Calculated results with some random noise added

| Crystal | Space group | System | Functional | Remark | Result |
|---|---|---|---|---|---|
| monoclinic Ga2O3 | - | V_O vacancy beside a fluorine atom occupying an oxygen site | approximate HSE06 | - | pair binding energy at total charge +1 0.04 eV |
| HfZrO4 | Pc | one W atom in place of a host Hf atom in the first coordination shell of substitutional Sr on the Hf site, an ordered alloy | approximate HSE06 | - | binding energy (positive if they attract) (between neutral defects) 4.6 eV |
| wurtzite GaN | - | Ca on Ga's site next to interstitial Ga | approximate HSE06 | - | energy lowering upon pairing, Ca_Ga(-1) + Ga_i(+1) → Ca_Ga–Ga_i(0) 1.52 eV |
| wurtzite AlN | - | O on N's site next to O on N's site | approximate HSE06 | - | association energy for O_N(-1) + O_N(-1) → O_N–O_N(-2) 0.77 eV |
| In2O3 | - | interstitial Pt [+2], bixbyite | approximate HSE06 | r2SCAN's barrier changed by +0.32 eV from the smaller supercell to the larger, so it may not be converged in the cell's size | migration energy (in all three dimensions) 1.43 eV |
| 4H-SiC | - | S_C-N_i pair | approximate HSE06 | N_i can rearrange into a lower defect | binding energy at E_F = mid-gap 0.84 eV |
| C | Fd-3m | Ge on the C site next to substitutional Ge on the C sublattice | approximate HSE06 | - | +1/0 charge-state transition energy above the VBM 0.17 eV |
| wurtzite ZnO | - | complex of substitutional Sn on the Zn site and the F_O substitutional defect at nearest-neighbour separation | approximate HSE06 | - | position of the +3/+1 level above the VBM 1.59 eV |